Surrogate-model predictions

According to estimated HSE06, interstitial F next to interstitial Ga in wurtzite GaN (remark: shallow levels aren't counted) has a transition level above valence band (+2/0) of 2.57 eV. At the ML-estimated HSE level, a complex of substitutional vanadium on the Si site and a Co interstitial defect in 4H-SiC (remark: shallow levels aren't counted) shows a (+1/0) defect level above the top of the valence band of 1.44 eV. According to surrogate HSE06, interstitial C next to interstitial K in beta-Ga2O3 (space group C2/m) (remark: shallow levels aren't counted) has a transition level for +2/+1 relative to the VBM of 2.83 eV. According to ML-predicted HSE06, As on O's site next to F on O's site in polar orthorhombic HfO2 (remark: shallow levels aren't counted) has a position of the +2/0 level above the VBM of 2.35 eV. At the ML-estimated HSE06 level, Ge on the Al site next to Sc on the Al site in theta-Al2O3 (space group C2/m) (remark: shallow levels aren't counted) shows a transition level for +1/-1 relative to the VBM of 5.1 eV. According to surrogate HSE06, a complex of B replacing a Zr atom and a W atom occupying a Zr site in monoclinic ZrO2 (space group P21/c) (remark: shallow levels aren't counted) has a ε(-2/-3) above the valence band maximum of 5.06 eV.